Estimates from a network trained on simulations for real and hypothetical materials (not simulated directly)

Within ML-DFT-r2SCAN, S$_2$TeO$_8$ (C2/m, no. 12) is found to have a r2SCAN gap without the coupling of 2.46 eV. the rhombohedral PtTe(0001)/fcc Rh(110) interface was studied in ML-r2SCAN+rVV10, where its contact potential equals 0.17 eV. Within ML-rev-vdW-DF2, Na2SeS2 (Pnma) is found to have a magnetic moment of 0.000 μB/atom. Within ML-DFT-r2SCAN, Ir$_2$Ni$_4$Zn$_3$ (P$\bar{3}$m1, no. 164) is found to have an interband ε2 (1.5 eV) of 28.9.